| Crystal | Functional | Remark | Young's modulus of elasticity [GPa] |
|---|---|---|---|
| amorphous Hf10.8Al10.4Ta8.7Ti3.7O66.4 | ML-r2SCAN+rVV10 | a learned potential made the glass | 130 |
| amorphous SnSbSeS (atomic ratio Sn:Sb:Se:S = 40:18:18:24) | ML-r2SCAN+rVV10 | a learned potential made the glass | 29 |
| amorphous GeAsTeSe (atomic ratio Ge:As:Te:Se = 15:9:11:65) | ML-r2SCAN+rVV10 | a learned potential made the glass | 14 |
| amorphous NiZrGe (atomic ratio Ni:Zr:Ge = 73:15:12) | ML-r2SCAN | a learned potential made the glass; the modulus is about 15% above a fully relaxed glass's | 117 |
| amorphous Nb47Ta44La9 oxide | ML-r2SCAN+rVV10 | a learned potential made the glass | 75 |
| amorphous W14.6La7.7Nb6.3O71.3 | ML-r2SCAN+rVV10 | a learned potential made the glass | 45 |
| amorphous GaMgSbTe (atomic ratio Ga:Mg:Sb:Te = 35:15:23:27) | ML-r2SCAN+rVV10 | a learned potential made the glass | 45 |
| amorphous Bi–Sc–O–N (27 at.% Bi, 13.9 at.% Sc, 54.3 at.% O and 4.7 at.% N) | ML-r2SCAN+rVV10 | a learned potential made the glass | 61 |
| amorphous GeTeS (atomic ratio Ge:Te:S = 61:35:4) | ML-r2SCAN+rVV10 | a learned potential made the glass | 39 |
| amorphous GaGeSeS (atomic ratio Ga:Ge:Se:S = 26:15:41:18) | ML-r2SCAN+rVV10 | a learned potential made the glass | 33 |
| amorphous Hf29.1Ba6.4O64.5 | ML-r2SCAN+rVV10 | a learned potential made the glass | 112 |
| amorphous TiGeSe (atomic ratio Ti:Ge:Se = 30:11:59) | ML-r2SCAN+rVV10 | a learned potential made the glass | 41 |
| amorphous Sn26.7Ga6.6In1.4O65.3 | ML-r2SCAN+rVV10 | a learned potential made the glass | 130 |
| amorphous Sn11.1Zn9.9In9.9Ga8.7O60.2 | ML-r2SCAN+rVV10 | a learned potential made the glass | 113 |
| amorphous Zn42Ge39W19 oxide | ML-r2SCAN+rVV10 | a learned potential made the glass | 61 |
| amorphous CoTiNb (atomic ratio Co:Ti:Nb = 55:38:7) | ML-r2SCAN | a learned potential made the glass; the modulus is about 15% above a fully relaxed glass's | 131 |
| amorphous Hf23.1Ca15.4O61.5 | ML-r2SCAN+rVV10 | a learned potential made the glass | 110 |
| amorphous Hf25.1Ta7.1O67.8 | ML-r2SCAN+rVV10 | a learned potential made the glass | 140 |
| amorphous GeAsTe (atomic ratio Ge:As:Te = 7:50:43) | ML-r2SCAN+rVV10 | a learned potential made the glass | 21 |
| amorphous GeTeS (atomic ratio Ge:Te:S = 22:25:53) | ML-r2SCAN+rVV10 | a learned potential made the glass | 15 |
| amorphous Zn29.9B10.6Al5.5O54 | ML-r2SCAN+rVV10 | a learned potential made the glass | 85 |
| amorphous Ta16.2Si10.4Zr4O69.4 | ML-r2SCAN+rVV10 | a learned potential made the glass | 80 |
| amorphous In29.1Al7Zn4.9O59 | ML-r2SCAN+rVV10 | a learned potential made the glass | 110 |
| amorphous ZrNb (atomic ratio Zr:Nb = 82:18) | ML-r2SCAN | a learned potential made the glass; the modulus is about 15% above a fully relaxed glass's | 65 |